Surrogate-model predictions

Compound  Space group  System  Method  Migration barrier [eV]
ZnTe  F-43m  vacancy-mediated F diffusion on the Te sublattice, zinc-blende, singly positive  ML-predicted DFT-r2SCAN  1.96
GeO2  P3_121  C diffusing interstitially, α-quartz, doubly negative  estimated DFT-r2SCAN  1.89